# Neural-network predictions for materials that may not exist (not calculations)

When Co₂VO₄ (I4₁/amd) is calculated with ML-r2SCAN+U, the conduction-band effective mass is 3.6 m_e. When Fr₂K₄SrBr₇Cl (P4̄3m) is calculated with ML-r2SCAN+rVV10, the conduction-band effective mass is 0.38 m_e. We ran ML-r²SCAN on AgYbF₅ (Immm) and found that its conduction-band effective mass is 8.5 m_e. We ran ML-r²SCAN on NaLi2VSi4O12 (C2) and found that its conduction-band effective mass is 13.1 m_e. We ran ML-r2SCAN+rVV10 on CsInGa₄Mo₂O₁₄ (C2/c) and found that its conduction-band effective mass is 4.6 m_e. When Ca2ZnAsN (P21/m) is calculated with ML-r2SCAN+rVV10, the conduction-band effective mass is 0.93 m_e. When ZnScF5 (C2/c) is calculated with ML-r²SCAN, the conduction-band effective mass is 1.49 m_e. When NaI (P63mc) is calculated with ML-r2SCAN+rVV10, the conduction-band effective mass is 0.33 m_e. When C₁₂H₈FNO₂S₂ (P1̄) is calculated with ML-r2SCAN+rVV10, the conduction-band effective mass is 5.9 m_e. When TmNiB₃O₇ (Aem2) is calculated with ML-r2SCAN+U, the conduction-band effective mass is 6.7 m_e. When LaAuI₂ (C2/m) is calculated with ML-r2SCAN+rVV10, the conduction-band effective mass is 1.03 m_e. When Mn₄SnS₆ (Cc) is calculated with ML-r²SCAN, the conduction-band effective mass is 0.88 m_e. When SnPO4·2H2O (P21/c) is calculated with ML-r2SCAN+U, the conduction-band effective mass is 0.99 m_e. We ran ML-r2SCAN+rVV10 on C₁₀H₁₆BrCuN₄S₂ (C2/c) and found that its conduction-band effective mass is 4.6 m_e. When Na₃AlCo₃O₈ (R3̄m) is calculated with ML-r2SCAN+U, the conduction-band effective mass is 2.17 m_e. We ran ML-r2SCAN+rVV10 on salt of tartar (C2/c) and found that its conduction-band effective mass is 0.62 m_e. We ran ML-r2SCAN+rVV10 on PdCr(NH₃)₄O₄ (I4₁/amd) and found that its conduction-band effective mass is 7.1 m_e. We ran ML-r2SCAN+rVV10 on Si4H8ZnO10P2 (P2/c) and found that its conduction-band effective mass is 0.97 m_e. When CuInHfSe₃ (P2₁/m) is calculated with ML-r2SCAN+rVV10, the conduction-band effective mass is 0.60 m_e. We ran ML-r2SCAN+rVV10 on Pb3Te2I2 (C2/m) and found that its conduction-band effective mass is 0.274 m_e. When Zn₂PAuSeS₅ (P1̄) is calculated with ML-r2SCAN+rVV10, the conduction-band effective mass is 0.84 m_e. We ran ML-r²SCAN on Al₈PN₁₀ (Cm) and found that its conduction-band effective mass is 3.0 m_e. When RbLi₃B₃CO₈ (C2/c) is calculated with ML-r²SCAN, the conduction-band effective mass is 8.6 m_e. We ran ML-r²SCAN on CaGe(AlO₃)₂ (R3̄) and found that its conduction-band effective mass is 0.50 m_e. We ran ML-r²SCAN on CaTiTeO₆ (Pna2₁) and found that its conduction-band effective mass is 1.34 m_e. We ran ML-r²SCAN on KLi₃Pb₂O₆ (Pnma) and found that its conduction-band effective mass is 0.44 m_e. When BaIn₂Ge₃O₁₀ (P2₁/m) is calculated with ML-r²SCAN, the conduction-band effective mass is 0.34 m_e. When TlAg(BF₄)₂ (R3̄) is calculated with ML-r²SCAN, the conduction-band effective mass is 0.78 m_e. When Ce₆OsBr₁₀ (P1̄) is calculated with ML-r2SCAN+U+rVV10, the conduction-band effective mass is 17.8 m_e. We ran ML-r²SCAN on Cu₂MgGeO₄ (I4̄2m) and found that its conduction-band effective mass is 0.32 m_e. We ran ML-r2SCAN+U on Ca₆Fe₄AgB₃O₁₇ (C2/c) and found that its conduction-band effective mass is 22.8 m_e. We ran ML-r2SCAN+rVV10 on K₃Sr₂BiO₆ (C2/m) and found that its conduction-band effective mass is 0.55 m_e.